ML estimates.

compound; theory; remark; result
fcc Au (111)/tetragonal ZnGeAs₂ (100) contact; ML-r2SCAN+rVV10 with HSE06 band edges; this method failed a lab check; Schottky barrier height for electrons 0.8 eV
PdBi₂–Ge (110) interface; ML-r2SCAN meta-GGA; -; interfacial energy σ 0.6 J/m2